At the ML-r2SCAN level, monoclinic Pb14Pt6Sn3Dy9Ca8 (space group Cm) shows an interband ε2 at 2 eV of 21.4. At the ML-r2SCAN+rVV10 shifted to the HSE06 gap level, orthorhombic Sr3TeS2 (space group Immm) shows a n (E ∥ c, λ = 589 nm) of 2.32.